Estimates, from a fitted model

ML-estimated lattice constant c [Å]:
tetragonal Lu₂Ge₅Ru₃ [P4/mnc] 5.4
K1.92Mo6S6Tl0.08 [P63/m] 5.0
rhombohedral La₂Co₁₄.₉₈Ti₂.₀₂ [R3̄m] 13.6
rhombohedral Mg₂InSbO₆ [R3] 14.6
hexagonal Ba₃.₆Sr₀.₄I₆O [P6₃mc] 8.9
rhombohedral MnGe₆Pt₃ [R3̄m] 17.1
tetragonal Ce₂Re₃Ta₅ [P4/mnc] 7.6
hexagonal YAgGe [P6̄2m] 3.96
PbZr0.76Ti0.24O3 [R3c] 10.1
tetragonal Ca(AgS)₂ [I4₁/amd] 8.7
Sr2CoO2H2Te2 [I4/mmm] 18.2
Ni6Ge0.77P2.23 [P-62m] 3.80
tetragonal Sn₀.₈₅Mn₀.₁₅O₂ [P4₂/mnm] 5.5
hexagonal ScNi₆Ge₅.₆Sn₀.₄ [P6/mmm] 8.5
hexagonal Sm₃TiAs₅ [P6₃/mcm] 5.9
hexagonal SmMgSi [P6/mmm] 4.54
RbMgAs [P4/nmm] 7.8
hexagonal Zr₅In₃ [P6₃/mcm] 5.9
hexagonal LaB₃H₆C₆N₆O₃ [P6₃/mcm] 9.4
CuIn0.8Cd0.2Se2 [I-42d] 12.2
AgSO3 [P321] 8.5
hexagonal YIn₅Si [P6₃/mmc] 9.6
rhombohedral Ce₃MnAu₅ [R3̄] 6.7
tetragonal FeSi(OH)₆ [P4₂/n] 7.2
tetragonal Sr₂Ru₃(PO)₂ [I4/mmm] 14.2
rhombohedral Ni₂Pr₃Sb₃O₁₄ [R3̄m] 15.7
hexagonal GdMg₂Ni₉ [P6₃/mmc] 15.9
tetragonal Nb₄Co₄Ge₇ [I4/mmm] 7.4
rhombohedral SrC₂S₂(OF)₆ [R3̄] 20.5
tetragonal Ba₂TiO₃F₂ [P4/nmm] 14.0
hexagonal Nb₀.₂Ti₀.₈B₂ [P6/mmm] 4.50
hexagonal Na₃Nb₃Ge₂O₁₃ [P6̄2m] 7.2